Machine-learning estimates, not calculations

ML-predicted r²SCAN+rVV10 predicts that I4/mmm Sr2TiO4(001) on P21/c LaTaO4(001) has a work per unit area to separate the interface into two free surfaces of 1.11 J/m2.